Output of a DFT surrogate for materials that may not exist (not first-principles results).

When the Sr–In exchange defect in Sr₃In(BO₃)₃ in R3̄ (charge: 0) is calculated with ML-r²SCAN, the site-exchange energy for two neighboring atoms is 1.35 eV.

When the Cu–Ge exchange defect in Sc₃Cu₂Ge₃ in Cmcm (charge: 0) is calculated with ML-r²SCAN, the site-exchange energy for two neighboring atoms is 1.11 eV.

We ran ML-r²SCAN on O and Gd on each other's sites in Gd3O4 in Pmn21 (charge: 0) and found that its site-exchange energy for two neighboring atoms is 6.55 eV.

We ran ML-r²SCAN on V and Cd on each other's sites in Cd4V2O9 in P21 (charge: 0) and found that its site-exchange energy for two neighboring atoms is 2.42 eV.

When the Al–Ni exchange defect in NiAl₃ in Pm3̄m (charge: 0) is calculated with ML-r²SCAN, the site-exchange energy for two neighboring atoms is 1.58 eV.

We ran ML-r²SCAN on the Pd–Al exchange defect in Al₃Pd in Pm3̄n (charge: 0) and found that its site-exchange energy for two neighboring atoms is 1.18 eV.

We ran ML-r²SCAN on Hf and Sn on each other's sites in Hf3Zr30V2Cu12Sn18 in Pmmn (charge: 0) and found that its site-exchange energy for two neighboring atoms is 0.92 eV.

We ran ML-r2SCAN+U on the Sr–Zn exchange defect in SrZn₂O₄ in P2₁/c (charge: 0) and found that its site-exchange energy for two neighboring atoms is 2.13 eV.

We ran ML-r²SCAN on the Pd–Ca exchange defect in CaPd in Cmcm (charge: 0) and found that its site-exchange energy for two neighboring atoms is 3.29 eV.

When the Al–Ti exchange defect in AlTi₇B₈ in Fm3̄m (charge: 0) is calculated with ML-r²SCAN, the site-exchange energy for two neighboring atoms is 1.70 eV.

When the Cu–Te exchange defect in CuTe in P6₄22 (charge: 0) is calculated with ML-r2SCAN+rVV10, the site-exchange energy for two neighboring atoms is 2.67 eV.

We ran ML-r²SCAN on Cr and Zn on each other's sites in LaCr2Zn2 in P4/mmm (charge: 0) and found that its site-exchange energy for two neighboring atoms is 0.84 eV.

We ran ML-r²SCAN on the niobium–vanadium anti-site defect pair in SrNb₂V₂O₁₁ in R3̄m (charge: 0) and found that its site-exchange energy for two neighboring atoms is 1.64 eV.

We ran ML-r²SCAN on the Tm–Sc exchange defect in Sc₂Tm₃Al₂ in Cmmm (charge: 0) and found that its site-exchange energy for two neighboring atoms is 0.16 eV.

We ran ML-r²SCAN on the Ir–Zn exchange defect in IrZn₂Sb in P3̄m1 (charge: 0) and found that its site-exchange energy for two neighboring atoms is 1.24 eV.

We ran ML-r²SCAN on the Cu–Ti exchange defect in Ti₃Cu₅ in Ibam (charge: 0) and found that its site-exchange energy for two neighboring atoms is 1.03 eV.